Estimated by a model fitted to DFT

An indium atom occupying a boron site beside iron replacing a boron atom in cubic BAs was studied in ML-estimated HSE06, where its reaction energy gain for Fe_B(-1) + In_B(0) → Fe_B–In_B(-1) equals 0.03 eV. Within ML-HSE06, C at an O site next to C in place of one O atom in hexagonal La2O3 (space group P-3m1) is found to have a neutral complex dissociation energy of 3.75 eV. The Be_Al substitutional defect as a nearest neighbour of Be substituting for Al in α-Al2O3 was studied in surrogate HSE06, where its binding energy (attraction positive) for Be_Al(-1) + Be_Al(-1) → Be_Al–Be_Al(-2) equals -0.5 eV. Within ML-estimated HSE06, the nearest-neighbour pair of one Fe atom in an interstitial position and one Li atom in an interstitial position in bixbyite In2O3 is found to have a binding energy when E_F lies at the conduction band's bottom of 0.15 eV. Within ML-predicted HSE06, Te at a site normally held by O directly beside Sn substituting for Ga in β-Ga2O3 (remark: shallow levels aren't counted) is found to have a ε(+5/+3) − E_V of 0.54 eV. Be at a B site paired with Cl at a N site in hexagonal BN was studied in estimated HSE06, where its binding energy (attraction positive) for Be_B(-1) + Cl_N(+2) → Be_B–Cl_N(+1) equals 3.29 eV. The Be_i-Cl_i complex in anatase TiO2 was studied in ML-HSE06, where its binding energy (positive if they attract) (Be_i(+2) + Cl_i(-1) → Be_i–Cl_i(+1)) equals 0.45 eV. Within ML-HSE06, interstitial Na paired with Y occupying one Hf site at nearest-neighbour distance in polar orthorhombic HfO2 (space group Pca21) is found to have an association energy for Y_Hf(0) + Na_i(+1) → Y_Hf–Na_i(+1) of 0.11 eV. Within estimated HSE06, Ge on Si's site next to Zn on Si's site in β-Si3N4 (remark: shallow levels aren't counted) is found to have a E(-1/-2) − E_VBM of 1.54 eV. Within ML-HSE06, a silicon atom occupying an arsenic site beside cadmium replacing a gallium atom in zinc-blende GaAs (remark: shallow levels aren't counted) is found to have a -1/-2 level below the conduction band minimum of 0.82 eV. Within estimated HSE06, Be on Zr's site next to Zn on Zr's site in monoclinic ZrO2 (remark: shallow levels aren't counted) is found to have a transition level for -1/-2 relative to the VBM of 1.57 eV. The first-neighbour pair formed by substitutional Pt on the Si site and interstitial K in Si-I was studied in ML-HSE06 (remark: shallow levels aren't counted), where its energy of the +1/0 transition below the conduction band bottom equals 0.61 eV. Within ML-estimated HSE06, a nearest-neighbor pair of an O_i interstitial and a Sn_Zn substitution in wurtzite ZnO (remark: shallow levels aren't counted) is found to have a location of ε(+1/0) above the valence band edge of 2.16 eV. Within ML-predicted HSE06, Sn on Ga's site next to interstitial Li in wurtzite GaN is found to have an energy gain upon Sn_Ga(+1) + Li_i(+1) + 2 e⁻ → Sn_Ga–Li_i(0) of -0.13 eV. A single Mg atom replacing Sn and a single O vacancy side by side in rutile SnO2 was studied in ML-estimated HSE06, where its binding energy associated with Mg_Sn(-1) + v_O(+2) → Mg_Sn–v_O(+1) equals 1.69 eV. Within ML-estimated HSE06, vanadium (V, which isn't a vacancy) on Ge's site next to a vacancy of Ge in diamond-cubic Ge (space group Fd-3m) (remark: shallow levels aren't counted) is found to have a trap level E$_t$ − E$_v$ (−2/−3) of 0.48 eV.